crystal, method, Ec − EF at the interface [eV]
Al3Sc(111) on ThO2(111) (fluorite structure), ML-r2SCAN+rVV10 with HSE06 band edges, 1.91
Pd(111) on ZrSiO4(100) (zircon structure), ML-r2SCAN+rVV10 with HSE06 band edges, 2.62
Rh(111)/X1 oxyorthosilicate-type La2SiO5(100), ML-r2SCAN+rVV10 with HSE06 band edges, 3.17
TiN(001)/M′-fergusonite-type YTaO4(010), ML-r2SCAN+rVV10 with HSE06 band edges, 0.55
Sb(0001)/wurtzite-type ZnO(11−20), ML-r2SCAN+rVV10 with HSE06 band edges, 0.47
AgMg(110)/trigonal boria-type B2O3(01−11), ML-r2SCAN+rVV10 with HSE06 band edges, 2.38
Sb(0001)/bixbyite-type Y2O3(110), ML-r2SCAN+rVV10 with HSE06 band edges, 3.21
CoAl(110) on CaO(001) (rock salt structure), ML-r2SCAN+rVV10 with HSE06 band edges, 2.87
Os(0001)/B-type pentoxide-type Nb2O5(110), ML-r2SCAN+rVV10 with HSE06 band edges, 1.20
Mo(110)/Hf-terminated orthorhombic perovskite-type SrHfO3(101), ML-r2SCAN+rVV10 with HSE06 band edges, 2.08
Pd(001)/litharge-type SnO(001), ML-r2SCAN+rVV10 with HSE06 band edges, 0.01
Cu3Au(111)/SiO2(111) (α-cristobalite type), ML-r2SCAN+rVV10 with HSE06 band edges, 4.91